At the ML-r2SCAN+rVV10 level, CuIn2Se4 (space group P21/c) shows a predicted band gap of 0.4 eV.
At the ML-r2SCAN+rVV10 with HSE06 band edges level, the tetragonal Sr<sub>2</sub>TiO<sub>4</sub>(001)/tetragonal ZnGa<sub>2</sub>Se<sub>4</sub>(100) interface shows a valence offset (film less substrate) of 1.5 eV.
According to ML-r2SCAN meta-GGA, Sr<sub>3</sub>Co(CB)<sub>3</sub> (space group #176) has a static permittivity of 15.
According to ML-r2SCAN meta-GGA, the (010) surface of HfCd12ReNi3Ir (space group Cmmm) has a work function of 3.8 eV.
According to ML-r2SCAN with HSE06's shift, amorphous Hf48Si38Ta14 oxide (remark: a learned potential made the glass; this method failed a lab check) has a predicted Tauc gap of 5.3 eV.
At the ML-r2SCAN+rVV10 with HSE06 band edges level, AlN(11−20) (wurtzite structure) with an Ag(111) overlayer shows an electron barrier of 3.0 eV.
At the ML-r2SCAN meta-GGA level, the SnV<sub>2</sub>S<sub>7</sub> (110) surface (space group #15) shows an ionization energy of 5.9 eV.
At the ML-r2SCAN+rVV10 level, bilayer Nb<sub>4</sub>I<sub>2</sub>PdSe<sub>12</sub> (remark: this method failed a lab check) shows a work of separation of 0.31 J/m².